# Values estimated by a neural network for known or invented materials

an ML model of a learned potential run on amorphous As21Se32S47 finished: dens. = 3.19 g cm⁻³
an ML model of a learned potential run on non-crystalline GeON0.67 finished: dens. = 3.89 g cm⁻³
an ML model of a learned potential run on non-crystalline Se29As27Sb24Te20 finished: dens. = 5.18 g cm⁻³
an ML model of a learned potential run on non-crystalline SiO2-TiO2-Sc2O3 (molar ratio 84.2:10.5:5.3) finished: dens. = 2.32 g cm⁻³
an ML model of a learned potential run on amorphous Si31Sb16Fe10S43 finished: dens. = 2.82 g cm⁻³
an ML model of a learned potential run on amorphous Al90Si10 oxide finished: dens. = 2.88 g cm⁻³
an ML model of a learned potential run on amorphous As95Al5 oxynitride with 5% N finished: dens. = 3.53 g cm⁻³
an ML model of a learned potential run on amorphous Ga12Sb6Te66S16 finished: dens. = 5.32 g cm⁻³
an ML model of a learned potential run on non-crystalline Si0.67La0.33O1.25N0.39 finished: dens. = 4.04 g cm⁻³
an ML model of a learned potential run on non-crystalline La2O3-SiO2 (molar ratio 36.1:63.9) finished: dens. = 4.70 g cm⁻³
an ML model of a learned potential run on non-crystalline Sr0.67Si0.29Ti0.04O1.02N0.21 finished: dens. = 4.04 g cm⁻³
an ML model of a learned potential run on amorphous Sb82Al18 oxynitride with 19% N finished: dens. = 4.83 g cm⁻³
an ML model of a learned potential run on non-crystalline Al0.57Sc0.43O1.07N0.29 finished: dens. = 3.39 g cm⁻³
an ML model of a learned potential run on amorphous Ge12Sb14Ga74 finished: dens. = 5.00 g cm⁻³
an ML model of a learned potential run on amorphous Si76Al15La9 oxide finished: dens. = 2.63 g cm⁻³
an ML model of a learned potential run on non-crystalline Si0.91Ti0.05Sc0.04O1.7N0.19 finished: dens. = 2.35 g cm⁻³
an ML model of a learned potential run on amorphous Al63Ga37 oxynitride with 33% N finished: dens. = 3.54 g cm⁻³
an ML model of a learned potential run on non-crystalline Al2O3-SiO2-SrO (molar ratio 37.9:46.9:15.2) finished: dens. = 2.82 g cm⁻³
an ML model of a learned potential run on non-crystalline La0.64Si0.36O1.08N0.4 finished: dens. = 5.29 g cm⁻³
an ML model of a learned potential run on non-crystalline Te58Ge36Si6 finished: dens. = 5.17 g cm⁻³
an ML model of a learned potential run on amorphous C16S19Se65 finished: dens. = 3.42 g cm⁻³
an ML model of a learned potential run on amorphous Al70Y21La5S4 oxide finished: dens. = 3.69 g cm⁻³
an ML model of a learned potential run on non-crystalline Ga2O3-Al2O3-Ta2O5 (molar ratio 77:14:9) finished: dens. = 4.54 g cm⁻³
an ML model of a learned potential run on non-crystalline Ga54As46 finished: dens. = 4.80 g cm⁻³
an ML model of a learned potential run on amorphous Sb22Ge8Se61S9 finished: dens. = 4.62 g cm⁻³
an ML model of a learned potential run on non-crystalline SrO-La2O3-SiO2 (molar ratio 61.6:16.3:22.1) finished: dens. = 4.66 g cm⁻³
an ML model of a learned potential run on non-crystalline SiO2-Ta2O5-Al2O3-La2O3 (molar ratio 78:13.4:6.7:1.8) finished: dens. = 3.41 g cm⁻³
an ML model of a learned potential run on non-crystalline Te51S30As12Ge7 finished: dens. = 4.59 g cm⁻³
an ML model of a learned potential run on non-crystalline As37S31Ge24Se8 finished: dens. = 3.78 g cm⁻³
an ML model of a learned potential run on non-crystalline Si0.9Sr0.1O1.5N0.27 finished: dens. = 2.61 g cm⁻³
an ML model of a learned potential run on non-crystalline SiO2-SrO-TiO2-MgO (molar ratio 84:7:5:4) finished: dens. = 2.37 g cm⁻³
an ML model of a learned potential run on non-crystalline Te65Sb33Si2 finished: dens. = 5.96 g cm⁻³